ML-r2SCAN meta-GGA gives sodium triniobate (NaNb<sub>3</sub>O<sub>8</sub>) in P2<sub>1</sub>/c, no. 14 (remark: without LO-TO splitting) a highest Γ-point phonon frequency of 933 cm^-1.

ML-r2SCAN meta-GGA predicts that Dy2CO in I41/amd (remark: without LO-TO splitting) has a highest Γ-point phonon frequency of 439 cm^-1.

ML-r2SCAN+rVV10 predicts that Y<sub>10</sub>Sn<sub>3</sub>Sb<sub>3</sub> in P-62m, no. 189 (remark: without LO-TO splitting) has a highest Γ-point phonon frequency of 211 cm^-1.

ML-r2SCAN meta-GGA gives C<sub>28</sub>H<sub>40</sub>B<sub>2</sub>N<sub>8</sub>Ni in P-1, no. 2 (remark: without LO-TO splitting) a highest Γ-point phonon frequency of 3301 cm^-1.

ML-r2SCAN+U predicts that CdLaNiAsO<sub>6</sub> in Pc, no. 7 (remark: without LO-TO splitting) has a highest Γ-point phonon frequency of 718 cm^-1.

ML-r2SCAN meta-GGA gives K15GeB3F28 in I-4 (remark: without LO-TO splitting) a highest Γ-point phonon frequency of 961 cm^-1.

ML-r2SCAN meta-GGA gives Au<sub>3</sub>TaTe<sub>4</sub> in P-43m, no. 215 (remark: without LO-TO splitting) a highest Γ-point phonon frequency of 191 cm^-1.

ML-r2SCAN meta-GGA gives Ba3Al9SiGe2 in C2 (remark: without LO-TO splitting) a highest Γ-point phonon frequency of 368 cm^-1.

ML-r2SCAN meta-GGA predicts that Ba<sub>3</sub>SnTe in Pnma, no. 62 (remark: without LO-TO splitting) has a highest Γ-point phonon frequency of 133 cm^-1.

ML-r2SCAN meta-GGA gives potassium stannate (K<sub>2</sub>SnO<sub>3</sub>) in Pnma, no. 62 (remark: without LO-TO splitting) a highest Γ-point phonon frequency of 701 cm^-1.

ML-r2SCAN meta-GGA predicts that La<sub>2</sub>Al<sub>6</sub>VIn<sub>3</sub> in P4/mbm, no. 127 (remark: without LO-TO splitting) has a highest Γ-point phonon frequency of 338 cm^-1.

ML-r2SCAN meta-GGA predicts that C<sub>5</sub>H<sub>6</sub>N<sub>10</sub>O in P-1, no. 2 (remark: without LO-TO splitting) has a highest Γ-point phonon frequency of 3425 cm^-1.

ML-r2SCAN meta-GGA predicts that Sr4CrRuO8 in P4/nnc (remark: without LO-TO splitting) has a highest Γ-point phonon frequency of 750 cm^-1.

ML-r2SCAN meta-GGA predicts that Ca<sub>2</sub>VO<sub>4</sub>F in P2<sub>1</sub>/c, no. 14 (remark: without LO-TO splitting) has a highest Γ-point phonon frequency of 923 cm^-1.

ML-r2SCAN meta-GGA predicts that PbB<sub>2</sub>O<sub>3</sub>F<sub>2</sub> in P31m, no. 157 (remark: without LO-TO splitting) has a highest Γ-point phonon frequency of 1066 cm^-1.

ML-r2SCAN meta-GGA gives Li<sub>6</sub>Ca<sub>2</sub>SnS<sub>6</sub> in R-3, no. 148 (remark: without LO-TO splitting) a highest Γ-point phonon frequency of 393 cm^-1.

ML-r2SCANh gives RbHf<sub>6</sub>(CN<sub>2</sub>)<sub>2</sub>F<sub>21</sub> in Fmm2, no. 42 (remark: without LO-TO splitting) a highest Γ-point phonon frequency of 2219 cm^-1.

ML-r2SCAN meta-GGA gives Li<sub>3</sub>MgSrSe<sub>4</sub> in P-43m, no. 215 (remark: without LO-TO splitting) a highest Γ-point phonon frequency of 361 cm^-1.

ML-r2SCAN meta-GGA gives AmTaO<sub>4</sub> in P2/c, no. 13 (remark: without LO-TO splitting) a highest Γ-point phonon frequency of 791 cm^-1.

ML-r2SCAN meta-GGA gives Sr<sub>3</sub>Al<sub>4</sub>TcBi<sub>4</sub>O<sub>17</sub> in P-1, no. 2 (remark: without LO-TO splitting) a highest Γ-point phonon frequency of 833 cm^-1.

ML-r2SCAN meta-GGA predicts that Li<sub>2</sub>MgSiSe<sub>2</sub>S<sub>2</sub> in Fmm2, no. 42 (remark: without LO-TO splitting) has a highest Γ-point phonon frequency of 485 cm^-1.

ML-r2SCAN meta-GGA predicts that Cs3RbBi8O22 in C2 (remark: without LO-TO splitting) has a highest Γ-point phonon frequency of 670 cm^-1.

ML-r2SCAN+rVV10 predicts that NaAgH<sub>29</sub>C<sub>21</sub>N<sub>7</sub>O<sub>14</sub> in I4/m, no. 87 (remark: without LO-TO splitting) has a highest Γ-point phonon frequency of 3533 cm^-1.

ML-r2SCAN+U gives Cs<sub>8</sub>Fe<sub>2</sub>O<sub>7</sub> in P2<sub>1</sub>/c, no. 14 (remark: without LO-TO splitting) a highest Γ-point phonon frequency of 639 cm^-1.